OsK$_2$O$_2$Br$_4$(001) surface in I4/mmm, from the bulk band edges by ML-r2SCAN meta-GGA -> ionization potential 6.01 eV
MoGa2O6 in P21 by ML-HSE06 hybrid DFT -> predicted E$_{gap}$ 3.23 eV
Ca$_2$MgB$_2$O$_6$(01$\bar{1}$8) surface in R$\bar{3}$m, from the bulk band edges by ML-r2SCAN meta-GGA -> ionization potential 5.39 eV
SrLaMnTaO6 in P21, (10-1) surface by ML-r2SCAN+U+rVV10 -> surface energy 1.41 J m-2
Ga$_{0.875}$Al$_{0.125}$As/Ga$_{0.75}$Al$_{0.25}$As heterojunction on a (001) In$_{0.0625}$Al$_{0.9375}$P substrate by ML-HSE06 with spin–orbit coupling (remark: this method failed a lab check) -> VBO (Al$_{0.125}$Ga$_{0.875}$As relative to Al$_{0.25}$Ga$_{0.75}$As) 0.07 eV
InNb$_2$TaSi$_2$ in I4/mmm, neutral tantalum vacancy, at the Ta-rich extreme by ML-DFT (PBEsol) -> formation energy 2.85 eV
Cr$_2$BeO$_6$ in Pnnm by ML-r2SCAN+U -> hole eff. mass 4.4 m₀
AgZnCl3 in C2/c, Cl vacancy by ML-DD-RSH-CAM (remark: further charges may be stable) -> (1+/0) thermodynamic transition level above the valence band edge 4.04 eV